# Surrogate-model predictions

formula, symmetry, case, theory, remark, result
Co34B32Nb18Fe16 metallic glass, -, -, ML-r2SCAN, a learned potential made the glass, formation energy -0.12 eV/atom
Ca(N3)2, Fddd, N on Ca's site, ML-r²SCAN with HSE06 band edges, further charges may be stable, transition level above valence band (+1/0) 1.29 eV
GeSb2S4, R-3m, "(0001) face, from the bulk band edges", ML-r²SCAN+rVV10, -, ionization potential 5.59 eV
barium thiosilicate (Ba2SiS4), P2_1/m, Si_S center, ML-r²SCAN+rVV10 with HSE06 band edges, further charges may be stable, transition level above valence band (+1/0) 1.72 eV